crystal  symmetry  case  method  remark  result
SrCd2MnH8  P-3m1  -  ML-HSE  -  estimated electronic band gap 2.1 eV
amorphous Hf0.68Al0.22Zr0.1O1.89  -  -  ML-r2SCAN with HSE06's shift  a learned potential made the glass; this method failed a lab check  estimated Tauc gap 5.5 eV
C6H12O4S  P21  C vacancy  ML-r2SCAN with HSE06 band edges  further charges may be stable  (+1/0) CTL above the VBM 0.8 eV
Cu5V2  I4/mmm  (001) surface  ML-r²SCAN  -  E_surf 1.7 J m-2
P21/c Co2Al9(001) on Fm-3m CaF2(111)  -  -  ML-r2SCAN+rVV10 with HSE06 band edges  this method failed a lab check  Schottky barrier height for electrons 2.5 eV
Ge4Pb5O18  C2/c  -  ML-r²SCAN  without LO-TO splitting  highest-frequency Γ mode without LO–TO splitting 824 cm⁻¹
Zn0.8La0.2O1.1 gate dielectric on SiGe  -  -  ML-r2SCAN with hybrid band edges  a learned potential made the glass; this method failed a lab check  conduction band offset (barrier for electrons) 0.1 eV
MgTaNb4Mo2S14  Pmmm  -  ML-r²SCAN  -  G 36 GPa